| crystal | method | valence-band offset (film minus the substrate) [eV] |
|---|---|---|
| film of TlF(001) on cubic GeTe(100), lattice match 2 | ML-r2SCAN+rVV10 with HSE06 band edges | -2.41 |
| film of B(112̄0) on AlInAs₂(100) [zincblende (110)] | ML-r2SCAN+rVV10 with HSE06 band edges | 0.76 |
| film of KNiF₃(110) on GeS(100) | ML-r2SCAN+rVV10 with HSE06 band edges | -3.66 |
| film of Ag₂SO₄(001) on trigonal SiO₂(101̄0) | ML-r2SCAN+rVV10 with HSE06 band edges | 2.22 |